ML estimates for real and hypothetical materials:

When amorphous S9Se91 is calculated with an ML model of a learned potential, the mass density ρ_m is 3.9 g cm⁻³. We ran ML-r²SCAN on Ta3Sn in contact with AlGaAs2(001) and found that its interface energy per unit area is 0.8 J/m2. When Zr3GeO8(001) [I-42m] on top of Ba4Ta2O9(0001) [P63/m] is calculated with ML-r²SCAN+rVV10 (remark: this method failed a lab check), the work of separation (WoS) is 0.4 J/m2. We ran ML-r²SCAN on CuSbSe (Pmn21) and found that its plasma energy is 3.7 eV.